Calculated results with some random noise added

We ran approximate r2SCAN on interstitial W atoms in charge state +2 in monoclinic ZrO2 and found that its diffusion barrier (along [1 0 1]) is 3.15 eV.
When the interstitial Ar atom in the 0 charge state in C (diamond-cubic) is calculated with approximate r2SCAN (remark: At the highest saddle the closed shell isn't the lowest electronic state), the migration barrier (in all three dimensions) is 2.67 eV.
We ran approximate r2SCAN on migration of interstitial Mg in YOF in R-3m (rhombohedral, charge +2) (remark: The lowest form's or the saddle's largest moves, in the smaller cell and then in HSE06, add up to over 0.8 Å, so HSE06's value is less sure) and found that its activation energy for migration (in all three dimensions) is 2.88 eV.
We ran approximate HSE06 on the Ag interstitial, q = +1 in rhombohedral LaAlO3 and found that its diffusion barrier (in all three dimensions) is 1.4 eV.
When Mn migration by the interstitial mechanism in Si in Fd-3m (diamond-cubic, charge +1, unpaired electrons: 4) is calculated with approximate r2SCAN, the hopping barrier for long-range diffusion (in all three dimensions) is 0.78 eV.
When vacancy-assisted P on As sites (with V_As) with charge -1 in AlAs (zinc-blende) is calculated with approximate HSE06, the energy barrier for diffusion (excluding formation) (in all three dimensions) is 2.46 eV.
When interstitial As atoms [+3] in Ga2O3 (β-phase) is calculated with approximate HSE06, the hopping barrier for long-range diffusion (along [0 1 0]) is 0.73 eV.
When S migration by the vacancy mechanism in InGaAs2 in P-4m2 (ordered zinc-blende, on As's site, paired with a vacancy of As, charge +2) is calculated with approximate HSE06 (remark: The search reached its limit of time before it had tried every likely hop, so a lower path is likelier than usual; The guest and the vacancy have formal charges of one sign, so they may repel, and be kept together only by the definition), the energy barrier for diffusion (excluding formation) (along [0 1 0]) is 2.37 eV.
We ran approximate r2SCAN on the interstitial As atom in the +1 charge state in CdTe in F-43m (zinc-blende) and found that its kinetic barrier to long-range diffusion (in all three dimensions) is 0.68 eV.
When vacancy-assisted Fe on In sites (with V_In) in charge state -3 in bixbyite In2O3 (unpaired electrons: 5) is calculated with approximate r2SCAN, the long-range migration barrier (in all three dimensions) is 2.34 eV.
We ran approximate HSE06 on the -1 state of H on interstitial sites in GaAs (zinc-blende) and found that its migration barrier (in all three dimensions) is 1.05 eV.
We ran approximate r2SCAN on diffusing Mg interstitials [+2] in HfZrO4 (ordered ferroelectric) and found that its rate-limiting migration barrier (along [1 0 0]) is 2.05 eV.
We ran approximate HSE06 on Ga(Si) diffusing via V(Si) in the -1 charge state in 4H-SiC (unpaired electrons: 2) and found that its migration energy (within the (0 0 1) plane) is 5.54 eV.
When interstitial Sn diffusion in ZnTe in F-43m (zinc-blende, charge +2) is calculated with approximate r2SCAN, the migration barrier (in all three dimensions) is 1.45 eV.
When Ca migration by the interstitial mechanism in ZnO in P63mc (wurtzite, charge +2) is calculated with approximate r2SCAN (remark: In r2SCAN a form with the displaced host atom further from the guest, or the host further rearranged, lies up to 0.3 eV below the lowest compact form), the migration barrier (within the (0 0 1) plane) is 0.37 eV.
When vanadium migration by the interstitial mechanism in HfO2 in Pca21 (polar orthorhombic, charge +2, unpaired electrons: 3) is calculated with approximate DFT (r2SCAN) (remark: r2SCAN's barrier changed by +0.32 eV from the smaller supercell to the larger, so it may not be converged in the cell's size), the migration energy barrier along the [0 0 1] direction is 2.83 eV.
We ran approximate r2SCAN on vacancy-assisted S on O sites (with V_O) in charge state 0 in HfSiO4 (zircon-type) (remark: At the highest saddle the closed shell isn't the lowest electronic state) and found that its migration barrier (in all three dimensions) is 4.08 eV.
We ran approximate HSE06 on mobile interstitial Ti carrying total charge +2 in La2O3 (hexagonal, unpaired electrons: 2) (remark: The lowest form's or the saddle's largest moves, in the smaller cell and then in HSE06, add up to over 0.8 Å, so HSE06's value is less sure) and found that its migration barrier (within the (0 0 1) plane) is 1.31 eV.